Machine-learning estimates, not calculations

ML-estimated r2SCAN gives Cu migration by the vacancy mechanism in SiC (F-43m) (3C, on C's site, paired with a vacancy of C, charge +1) a migration barrier of 4.76 eV.
ML-estimated r2SCAN gives Sn_i diffusion in corundum Al2O3 (R-3c, rhombohedral) (doubly positive) a migration barrier of 2.59 eV.
ML-estimated HSE06 gives Cr_i diffusion in zinc blende GaAs (F-43m, cubic) (net charge 0) a migration barrier of 0.62 eV.